# Output of a DFT surrogate for possibly hypothetical materials (not simulated directly)

Calculations on Eu2H2IBr3 (space group P3m1) with ML-r2SCAN+rVV10 yield a hole mass of 14 m_e.

Calculations on Li$_{3}$SiGe$_{2}$Se$_{6}$ (space group #10) with ML-HSE06 with spin-orbit coupling where it matters, averaged at 300 K, over all directions yield a mean hole mass in HSE06 of 0.8 mₑ.

Calculations on Hf$_{3}$O$_{5}$(O$_{2}$) (space group #11) with ML-r2SCAN+rVV10 yield a hole mass of 2.4 m_e.

With ML-DFT (r2SCAN), we obtain for Ba2Ti6O11N2 (space group Cm) a hole mass of 6 m_e.

Calculations on CuGa6Sb7Po8Cl24 (space group P-1) with ML-r2SCAN+rVV10 yield a hole mass of 5 m_e.

Calculations on Rb$_{2}$TcIBr$_{5}$ (space group #107) with ML-r2SCAN+rVV10 yield a hole mass of 1.5 m_e.

Calculations on Rb5BrCl4 (space group R-3m) with ML-DFT (r2SCAN) yield a hole mass of 5 m_e.

Calculations on CaSmFeBi$_{4}$PtO$_{12}$ (space group #4) with ML-DFT (r2SCAN) yield a hole mass of 4 m_e.

Calculations on KAuNSeS2 (space group C2/m) with ML-r2SCAN+rVV10 yield a hole mass of 0.8 m_e.

With ML-r2SCAN+rVV10, we obtain for C$_{6}$H$_{6}$F$_{4}$As$_{4}$O$_{8}$ (space group #14) a hole mass of 5 m_e.

With ML-DFT (r2SCAN), we obtain for RbMn(CN)2Cl (space group I4/mmm) a hole mass of 2.7 m_e.

With ML-DFT (r2SCAN), we obtain for NaAlH$_{4}$ (space group #14) a hole mass of 2.0 m_e.